Machine-learning estimates for known or invented materials (not calculations):

Formula  Symmetry  Case  Method  Remark  Result
CaOPt  Cmcm  Ca and O on each other's sites, charge: 0  ML-r2SCAN meta-GGA  -  formation energy of a close antisite pair 8.26 eV
Mn₃Cu₆Te₆Rh₄S₆  #166  -  ML-r2SCAN+rVV10  -  bulk modulus 83 GPa
a-Al₀.₈₄Te₀.₀₉Ti₀.₀₇O₁.₅₈  -  -  ML-r2SCAN+rVV10  a learned potential made the glass  ΔE_f -3.03 eV per atom
Sr₄Gd₄Zn₂Ru₂O₁₇  #87  temperature: 300  ML-r2SCAN meta-GGA  -  directionally averaged lattice thermal conductivity κ_l at 300 K for a monoisotopic composition (Peierls–Boltzmann equation, r2SCAN) 2.11 W/mK
Ti₂SiC MAX phase (10-10) surface  -  -  ML-r2SCAN meta-GGA  -  DFT-r2SCAN adsorption energy of atomic hydrogen -0.11 eV
CuRh₉Pt₂  #123  -  ML-r2SCAN meta-GGA  -  unscreened plasma frequency 5.76 eV
Nd₃AlC  #8  -  ML-r2SCAN meta-GGA  -  shear modulus 30.2 GPa
La₂YInO₆ (10-1) surface  #14  -  ML-r2SCAN meta-GGA  -  surface energy 1.20 J/m^2
YIr₂B₂C (101) surface  #139  -  ML-r2SCAN meta-GGA  -  NH₃ adsorption energy (r2SCAN) -1.33 eV
CaAu₅/3C-SiC(110) Schottky junction  -  -  ML-r2SCAN meta-GGA  -  interfacial energy 1.79 J/m^2
Al₃ZnGaTe₅ (100) surface  #2  -  ML-r2SCAN+rVV10  -  surface energy 0.21 J/m^2
Cu₃AsS₄  #121  neutral arsenic vacancy defect, As-rich conditions  ML-r2SCAN meta-GGA  -  formation energy 2.29 eV
K₂Sc₇AlTl₂Te₆O₈  #129  -  ML-r2SCAN meta-GGA  -  E_form -2.49 eV per atom
Cu₁₀Ni₃RuPt₂  #44  -  ML-r2SCAN meta-GGA  -  shear modulus 68 GPa
Al₁₆Co₃₃Si₉Ta₄₂ metallic glass  -  -  ML-r2SCAN meta-GGA  a learned potential made the glass; the modulus is about 15% above a fully relaxed glass's  Young's modulus 171 GPa
a-As₂₄Ge₂₇Pb₂₄S₂₅  -  -  ML-r2SCAN+rVV10  a learned potential made the glass  ρ 5.57 g/cc